Surrogate-model predictions

zinc-blende GaSb, Na at an interstitial site adjacent to substitutional Ga on the Sb site / surrogate HSE06 (remark: shallow levels aren't counted) / energy of the 0/-1 transition below the conduction band bottom: 0.73 eV
wurtzite GaN, extra, interstitial Co atom beside a missing Ga atom / ML-estimated HSE06 (remark: shallow levels aren't counted) / ε(0/-1) − E_V: 1.94 eV
MgO in Fm-3m, C_O-V_Mg pair / estimated HSE06 (remark: shallow levels aren't counted) / transition level above valence band (+1/0): 2.72 eV
4H-SiC, nearest-neighbour pair of the F_C substitutional defect and La occupying one Si site / surrogate HSE06 / binding energy when E_F lies at mid-gap: 2.76 eV
monoclinic HfO2, Y in place of one Hf atom beside Be replacing a Hf atom / estimated HSE06 / stabilization energy of the pair in Be_Hf(+1) + Y_Hf(-1) → Be_Hf–Y_Hf(0): 1.23 eV
β-Si3N4, As substituting for Si next to a single C atom replacing Si / ML-predicted HSE06 / binding energy (positive if they attract) (As_Si(-1) + C_Si(-2) → As_Si–C_Si(-3)): 0.53 eV
wurtzite BeO, interstitially diffusing Zr [+4] / estimated r2SCAN / migration barrier: 2.92 eV
zinc-blende InP, B on the In sublattice directly beside Na occupying one In site / surrogate HSE06 / binding energy (positive if they attract) (between neutral defects): 0.43 eV
ZrO2 in P42/nmc, migration of interstitial cobalt, tetragonal, charge 0 / estimated HSE06 / migration energy: 1.01 eV
bulk 2H-MoS2, F on S's site next to Se on S's site / estimated HSE06 (remark: shallow levels aren't counted) / transition level above valence band (+1/0): 0.54 eV
alpha-SnO, O vacancy beside Mo substituting for Sn / ML-predicted HSE06 / binding energy with pair and constituents neutral: 0.28 eV
w-AlN, Al on N's site next to Na on Al's site / ML-estimated HSE06 / binding energy (positive if they attract) (Fermi level at the conduction band's bottom): -1.22 eV
alpha-quartz SiO2, C-on-O substitution as a nearest neighbour of Zn at a site normally held by Si / ML-estimated HSE06 / binding energy (positive if they attract) (C_O(+2) + Zn_Si(-1) → C_O–Zn_Si(+1)): 6.56 eV
diamond (C), Be on C's site next to interstitial Ni / estimated HSE06 (remark: shallow levels aren't counted) / ε(0/-1) − E_V: 2.24 eV
ZrSiO4 in I41/amd, single Ge atom replacing Zr as a nearest neighbour of one C atom in place of a host Si atom / ML-predicted HSE06 (remark: shallow levels aren't counted) / transition level below conduction band (0/-2): 1.89 eV
zinc-blende GaAs, Y occupying one Ga site with a single Mo atom replacing Ga as its nearest neighbour / ML-estimated HSE06 / binding energy of the pair in charge state +2: 0.05 eV